{"formula": "cubic NaAu3Ge", "sg": "Pa-3, No. 205", "xc": "ML-r2SCAN+rVV10, from the Fermi surface", "mean plasma frequency [eV]": 2.47}
{"formula": "trigonal Ca9MgFe3Sn3Te4", "sg": "P-3, No. 147", "xc": "ML-r2SCAN+rVV10", "predicted band gap [eV]": 0.00}
{"formula": "tetragonal Tb2O2Te(102) with a cubic BN(110) overlayer", "xc": "ML-r2SCAN+rVV10", "remark": "this method failed a lab check", "work of separation [J/m²]": 0.78}
{"formula": "hexagonal gallium (Ga)", "sg": "P6_3/mmc, No. 194", "case": "isolated Ru solute atom", "xc": "ML-r2SCAN meta-GGA", "heat of solution from its element [eV]": -0.49}
{"formula": "orthorhombic Pd6CuAl5", "sg": "Immm, No. 71", "xc": "ML-r2SCAN meta-GGA", "shear modulus [GPa]": 51}
{"formula": "monoclinic Ag2BeF6", "sg": "P2/c, No. 13", "xc": "ML-r2SCAN meta-GGA", "remark": "without LO-TO splitting", "highest zone-center phonon [cm⁻¹]": 790}
{"formula": "orthorhombic calcium fluoride (CaF2)", "sg": "Pnma, No. 62", "case": "oxygen on the fluorine site", "xc": "ML-DD-RSH-CAM", "remark": "further charges may be stable", "transition level above valence band (+1/0) [eV]": 4.05}
{"formula": "orthorhombic BaCuSbTe3", "sg": "Pmn2_1, No. 31", "xc": "an ML model of an optimally tuned hybrid with spin-orbit coupling", "predicted band gap [eV]": 0.85}
{"formula": "orthorhombic CaSb2F12", "sg": "Pcca, No. 54", "xc": "ML-HSE06 hybrid DFT", "electronic permittivity": 1.97}
{"formula": "rhombohedral Bi2Te2S(0001) grown on cubic InP(110)", "xc": "ML-r2SCAN+rVV10 with HSE06 band edges", "valence offset (film less substrate) [eV]": -0.12}
{"formula": "Lu2CuTiO6", "sg": "C2/c", "xc": "ML-HSE06 hybrid DFT", "predicted band gap [eV]": 3.34}
{"formula": "Zn(0001)/Ni2Si(210) (Co2Si type) stack", "xc": "ML-r2SCAN+rVV10", "remark": "this method failed a lab check", "work of separation [J/m²]": 2.22}
{"formula": "orthorhombic Zn3SnSb3N3O7", "sg": "Pmn2_1, No. 31", "xc": "ML-r2SCAN meta-GGA", "bulk modulus [GPa]": 83}
{"formula": "orthorhombic Na5FeO4", "sg": "Pbca, No. 61", "case": "bismuth on the iron site", "xc": "ML-r2SCAN with HSE06 band edges", "remark": "further charges may be stable", "transition level above valence band (0/-1) [eV]": 3.42}
{"formula": "tetragonal VCo2Ni", "sg": "P4/mmm, No. 123", "xc": "ML-r2SCAN meta-GGA", "shear modulus [GPa]": 132}
{"formula": "Ti2AlN in contact with AlGaN2(000-1)", "xc": "ML-r2SCAN with HSE06 band edges", "remark": "this method failed a lab check", "electron barrier [eV]": 0.61}
{"formula": "(10-12)-oriented hexagonal Sc3GeN2 surface", "sg": "P6_3/mmc, No. 194", "xc": "an ML model of the study of adsorption in HSE06 (starting from r2SCAN+rVV10's structures)", "adsorption energy of H by HSE06 [eV]": -1.03}
{"formula": "cubic Sc2O3(110) with a cubic TmIn3(110) overlayer", "xc": "ML-r2SCAN+rVV10", "remark": "this method failed a lab check", "work of separation [J/m²]": 1.39}
{"formula": "rhombohedral Y3Au3Bi4", "sg": "R32, No. 155", "xc": "ML-r2SCAN and r2SCAN+rVV10", "static dielectric constant": 34.8}
{"formula": "orthorhombic H4C5N5O3", "sg": "Fdd2, No. 43", "xc": "ML-r2SCAN+rVV10", "shear modulus [GPa]": 8.9}
{"formula": "tetragonal MoFe42Si13As2", "sg": "I4mm, No. 107", "xc": "ML-HSE06 hybrid DFT", "predicted band gap [eV]": 0.00}
{"formula": "cubic PbSe(111) grown on tetragonal YPO4(100)", "xc": "ML-r2SCAN+rVV10 with HSE06 band edges", "valence offset (film less substrate) [eV]": 4.46}
{"formula": "rhombohedral ScAlCr2S6", "sg": "R3, No. 146", "case": "aluminum self-interstitial", "xc": "ML-HSE06 hybrid DFT", "remark": "further charges may be stable", "transition level above valence band (+1/0) [eV]": 1.92}
{"formula": "junction between Cd0.75Mg0.25S0.4375Se0.5625 and Hg0.125Zn0.375Mg0.5S0.125Te0.875, strained to CdS0.5Te0.5 (001)", "xc": "ML-HSE06 + spin-orbit coupling", "remark": "this method failed a lab check", "electron barrier from the first layer into the second [eV]": 0.74}